Surrogate-model predictions for possibly hypothetical materials (not calculations).

At the ML model of the study of a defect (r2SCAN, against HSE06's band edges, with one trapped carrier's self-interaction removed) level, H_{i} in yttrium titanium oxide (Y2TiO5) (Pnma) (remark: further charges may be stable) shows a defect's formation energy in mid-gap, under the growth that favours it of 0.6 eV.
According to ML-r2SCAN+rVV10 with HSE06 band edges, Mn_{Mg} in Mg2Cd3TeS4 (I-4m2) (in the growth that favours it most) (remark: further charges may be stable) has a formation energy with Fermi level in mid gap of -0.2 eV.